# A fitted model's guesses for materials that may not exist (not simulated directly)

* two-layer SiTe$_{2}$ slab: ML-r2SCAN+rVV10 (remark: this method failed a lab check) separation work 0.296 J/m2